Surrogate-model predictions

surrogate r2SCAN+rVV10 run on Cmcm FeAl6(100) on Pa-3 RuTe2(110) (remark: this method failed a lab check: work of separation) finished: W_sep = 1.92 J/m^2
surrogate r2SCAN+rVV10 run on film of Ag(001) on WSi2(101) (remark: this method has passed no lab check, and failed one on pairs that react) finished: W_sep = 2.32 J/m^2
surrogate r2SCAN+rVV10 run on Mo2C(010)/Fe3C(010) interface finished: W_sep = 5.26 J/m^2
surrogate r2SCAN+rVV10 run on ScVO4(101)/SrF2(110) interface finished: W_sep = 0.95 J/m^2
surrogate r2SCAN+rVV10 run on Cu(111)/K2Pt(111) interface (remark: this method failed a lab check: work of separation) finished: W_sep = 1.28 J/m^2
surrogate r2SCAN+rVV10 run on P63/mmc Ru(10-10) on R-3m SrUO4(01-12) (remark: this method failed a lab check: work of separation) finished: W_sep = 1.77 J/m^2
surrogate r2SCAN+rVV10 run on P63/mmc Co(0001) on P63/mmc K3As(0001) (remark: this method failed a lab check: work of separation) finished: W_sep = 0.72 J/m^2
surrogate r2SCAN+rVV10 run on Fm-3m Au(110) on F-43m HfPdSn(110) (remark: this method failed a lab check: work of separation) finished: W_sep = 2.8 J/m^2